At the ML-DFT-HSE06 level, a CsCuHfSSe₂(001) slab in Cmcm, #63 (from the bulk band edges) shows an ionization energy of 4.3 eV.
According to ML-DFT-r2SCAN, the (11-20) surface of BaPtF6 in R-3 (from the bulk band edges) has an ionization energy of 8.3 eV.
At the ML-DFT-r2SCAN level, a FeNiSb₂Ti₂(011̄8) slab in R3m, #160 (from the bulk band edges) shows an ionization energy of 4.4 eV.
At the ML-DFT-HSE06 level, a Bi₉Ga₃Na₂O₂₄Ta₂(010) slab in Cmc2₁, #36 (from the bulk band edges) shows an ionization energy of 6.7 eV.
According to ML-DFT-HSE06, a CaO₆PV(001) slab in P2₁/c, #14 (from the bulk band edges) has an ionization energy of 8.8 eV.
At the ML-DFT-HSE06 level, a SrTe(110) slab in Pm3̄m, #221 (from the bulk band edges) shows an ionization energy of 4.0 eV.
According to ML-DFT-HSE06, an O₂RbTl(123̄2) slab in R3̄m, #166 (from the bulk band edges) has an ionization energy of 4.8 eV.
At the ML-DFT-HSE06 level, a F₆FeNb(001) slab in I4/mmm, #139 (from the bulk band edges) shows an ionization energy of 5.8 eV.
According to ML-DFT-r2SCAN, the (110) surface of CsNa2SiF7 in P4/mbm (from the bulk band edges) has an ionization energy of 6.8 eV.
At the ML-DFT-r2SCAN level, an AlAsF₆(0001) slab in R3̄, #148 (from the bulk band edges) shows an ionization energy of 8.4 eV.
At the ML-DFT-r2SCAN level, a CrN₂(0001) slab in P6₃/mmc, #194 (from the bulk band edges) shows an ionization energy of 6.9 eV.
At the ML-DFT-HSE06 level, a Ba₃O₆Te(111) slab in C2/m, #12 (from the bulk band edges) shows an ionization energy of 6.0 eV.